Properties predicted by machine learning (not first-principles results):

Task: estimate the ML model of a dielectric-dependent hybrid + spin-orbit coupling result for the interface of NaSbO<sub>3</sub> with LaGaO<sub>3</sub>, pseudomorphic on LaAlO<sub>3</sub>(001) (remark: this method failed a lab check).
Answer: VBM of NaSbO<sub>3</sub> relative to LaGaO<sub>3</sub> -0.95 eV

Q: What does ML-HSEsol give for CuScSiS4 (I-4)?
A: The ε<sub>∞</sub> is 5.35.